Machine-learning estimates, not calculations

[surrogate HSE06] alpha-quartz SiO2 (P3221), Be on Si's site next to Hf on Si's site: association energy (neutral defects, energy released on pairing) = 1.21 eV
[surrogate HSE06] 3C-silicon carbide (F-43m, no. 216), complex formed by Co in an interstitial position and a Si vacancy defect: association energy ((Vac_Si-Co_i)^{-} formed from Vac_Si^{-} + Co_i^{+} + e⁻, energy released on pairing) = 3.15 eV
[estimated HSE06] wurtzite ZnO (P63mc), Li on Zn's site next to interstitial Zn: association energy (Fermi energy at the valence band edge, energy released on pairing) = 2.18 eV
[surrogate HSE06] monoclinic zirconia (P21/c, no. 14), complex formed by Ni in an interstitial position and W at the Zr position: association energy (Fermi energy at the conduction band edge, energy released on pairing) = 0.68 eV
[estimated HSE06] monoclinic hafnium oxide (P21/c, no. 14), complex formed by N in an interstitial position and Re at the Hf position: association energy ((Re_Hf-N_i)^{2-} formed from Re_Hf^{+} + N_i^{3-}, energy released on pairing) = 1.38 eV
[ML-predicted HSE06] monoclinic InGaZnO4 (IGZO) (P2/m, no. 10), complex formed by Na in an interstitial position and N at the O position, alloy in an ordered configuration: association energy ((N_O-Na_i)^{0} formed from N_O^{-} + Na_i^{+}, energy released on pairing) = 0.56 eV
[surrogate HSE06] AlN (aluminum nitride), complex formed by Sc at the Al position and P at the N position: association energy ((P_N-Sc_Al)^{3+} formed from P_N^{3+} + Sc_Al^{0}, energy released on pairing) = 0.61 eV
[estimated HSE06] cubic C (carbon) (Fd-3m, no. 227), complex formed by Zn at a substitutional site and S at a substitutional site: association energy ((S_C-Zn_C)^{0} formed from S_C^{+} + Zn_C^{-}, energy released on pairing) = 5.3 eV
[surrogate HSE06] HfSiO4 (I41/amd), Zn on Hf's site next to Zn on Si's site: association energy ((Zn_Hf-Zn_Si)^{4-} formed from Zn_Hf^{2-} + Zn_Si^{2-}, energy released on pairing) = -1.28 eV
[surrogate HSE06] β-Ga2O3 (C2/m), W on Ga's site next to interstitial Li: association energy ((W_Ga-Li_i)^{+} formed from W_Ga^{0} + Li_i^{+}, energy released on pairing) = 0.07 eV
[ML-HSE06] cubic Y2O3 (Ia-3), Sr on Y's site next to W on Y's site: association energy ((Sr_Y-W_Y)^{0} formed from Sr_Y^{-} + W_Y^{+}, energy released on pairing) = 0.46 eV
[estimated HSE06] alpha-Al2O3 (R-3c), B on Al's site next to Y on Al's site: association energy ((B_Al-Y_Al)^{4-} formed from B_Al^{2-} + Y_Al^{0} + 2 e⁻, energy released on pairing) = 1.12 eV